## Ba(BrO3)2·H2O (space group C2/c)
ML-DFT-HSE06 results
ε_∞: 2.80